Machine-learning estimates, not calculations

We ran ML-predicted r²SCAN+rVV10 on orthorhombic CaTiO3(100)/tetragonal Ba3In2O6(001) and found that its ideal work of separation (W_sep) is 0.81 J/m^2. When Pm-3m PdCu3(110) on Pmmn RuB2(100) is calculated with ML-predicted r²SCAN+rVV10, the ideal work of separation (W_sep) is 3.63 J/m^2. We ran ML-predicted r²SCAN+rVV10 on rhombohedral Y2C(0001)/hexagonal close-packed Os(10-11) and found that its ideal work of separation (W_sep) is 3.89 J/m^2. When orthorhombic Nb2B3(010)/orthorhombic ScSi(111) is calculated with ML-predicted r²SCAN+rVV10, the ideal work of separation (W_sep) is 3.26 J/m^2. We ran ML-predicted r²SCAN+rVV10 on hexagonal Pt2Si3(0001)/hexagonal MoN(11-20) and found that its ideal work of separation (W_sep) is 3.2 J/m^2. We ran ML-predicted r²SCAN+rVV10 on orthorhombic Cd2GeAs4(001)/cubic Cs2TeCl6(100) and found that its ideal work of separation (W_sep) is 0.27 J/m^2. We ran ML-predicted r²SCAN+rVV10 on tetragonal Ti2N(110)/Cu3Au-type NbIr3(110) and found that its ideal work of separation (W_sep) is 5.66 J/m^2. We ran ML-predicted r²SCAN+rVV10 on hexagonal Re(0001)/cubic spinel ZnAl2S4(110) (remark: this method failed a lab check: work of separation) and found that its ideal work of separation (W_sep) is 1.68 J/m^2. When Ta(110)/W-terminated W2B(001) (CuAl2 type) is calculated with ML-predicted r²SCAN+rVV10 (remark: this method has passed no lab check, and failed one on pairs that react), the separation work is 6.11 J/m^2. When cubic ScAl3(100)/bixbyite-type Pr2O3(100) is calculated with ML-predicted r²SCAN+rVV10 (remark: this method failed a lab check: work of separation), the ideal work of separation (W_sep) is 1.37 J/m^2. We ran ML-predicted r²SCAN+rVV10 on Ce(111)/Pd2Si(0001) (Fe2P type) (remark: this method has passed no lab check, and failed one on pairs that react) and found that its separation work is 3.1 J/m^2. When trigonal Co2AlSi2(11-20)/C49 HfGe2(010) is calculated with ML-predicted r²SCAN+rVV10, the ideal work of separation (W_sep) is 2.84 J/m^2. When tetragonal RbN3(100)/cubic HfO2(111) is calculated with ML-predicted r²SCAN+rVV10, the ideal work of separation (W_sep) is 0.56 J/m^2. We ran ML-predicted r²SCAN+rVV10 on cubic NiAl(110)/tetragonal Co2B(110) and found that its ideal work of separation (W_sep) is 4.09 J/m^2. When hexagonal Zr5Si3(0001)/cubic VH2(111) is calculated with ML-predicted r²SCAN+rVV10, the ideal work of separation (W_sep) is 2.6 J/m^2. When face-centered cubic Al(110)/cubic ScPdSb(110) is calculated with ML-predicted r²SCAN+rVV10 (remark: this method failed a lab check: work of separation), the ideal work of separation (W_sep) is 1.77 J/m^2. We ran ML-predicted r²SCAN+rVV10 on TiN(001) on MgSiN2(100) (β-NaFeO2 structure) (remark: this method failed its lab check) and found that its separation work is 1.47 J/m^2. We ran ML-predicted r²SCAN+rVV10 on trigonal TiSe2(0001)/cubic CdS(100) (remark: this method failed a lab check: work of separation) and found that its ideal work of separation (W_sep) is 0.33 J/m^2. We ran ML-predicted r²SCAN+rVV10 on cubic YH2(111)/tetragonal KInTe2(211) (remark: this method failed a lab check: work of separation) and found that its ideal work of separation (W_sep) is 0.92 J/m^2. When hexagonal NbSi2(10-11)/body-centered cubic Mo(110) is calculated with ML-predicted r²SCAN+rVV10, the ideal work of separation (W_sep) is 4.33 J/m^2. We ran ML-predicted r²SCAN+rVV10 on cubic Mo3Ga(110)/rhombohedral BaSnF6(01-12) (remark: this method failed a lab check: work of separation) and found that its ideal work of separation (W_sep) is 2 J/m^2. We ran ML-predicted r²SCAN+rVV10 on scheelite-type CaWO4(001)/hexagonal AlN(11-20) and found that its ideal work of separation (W_sep) is 2.34 J/m^2. When P6422 TaSi2(10-11) on Pm-3m Sc3InN(110) is calculated with ML-predicted r²SCAN+rVV10, the ideal work of separation (W_sep) is 2.71 J/m^2. We ran ML-predicted r²SCAN+rVV10 on cubic VN(100)/cubic NiMnSb(110) and found that its ideal work of separation (W_sep) is 1.92 J/m^2. We ran ML-predicted r²SCAN+rVV10 on monoclinic TaAs2(10-1)/hexagonal WSe2(0001) (remark: this method failed a lab check: work of separation) and found that its ideal work of separation (W_sep) is 0.3 J/m^2. When P-43m Cu3NbSe4(100) on P4/nmm Ba2OTe(001) is calculated with ML-predicted r²SCAN+rVV10, the ideal work of separation (W_sep) is 0.73 J/m^2. We ran ML-predicted r²SCAN+rVV10 on tetragonal Sn(101)/monoclinic ZrO2(110) (remark: this method failed a lab check: work of separation) and found that its ideal work of separation (W_sep) is 0.71 J/m^2. We ran ML-predicted r²SCAN+rVV10 on Li(110)/HfO2(110) (polar orthorhombic hafnia structure) (remark: this method failed a lab check: a work of adhesion's change between two substrates) and found that its separation work is 1.61 J/m^2. We ran ML-predicted r²SCAN+rVV10 on hexagonal Mn5Ge3(10-10)/MgCu2-type ScNi2(100) and found that its ideal work of separation (W_sep) is 3.3 J/m^2. We ran ML-predicted r²SCAN+rVV10 on β-Co(100)/W5Si3-type V5Si3(110) and found that its ideal work of separation (W_sep) is 4.85 J/m^2. We ran ML-predicted r²SCAN+rVV10 on SiC(110) (F-43m)/M'-type GdTaO4(010) and found that its ideal work of separation (W_sep) is 1.46 J/m^2. When tetragonal AcOCl(001)/tetragonal FeGa3(001) is calculated with ML-predicted r²SCAN+rVV10, the ideal work of separation (W_sep) is 0.45 J/m^2.